One useful number: Ca₂YbCd₄Sb₄As has an ML-estimated phononic thermal conductivity of 1.0 W/(m K).

One useful number: KSrAs has an ML-estimated phononic thermal conductivity of 2.4 W/(m K).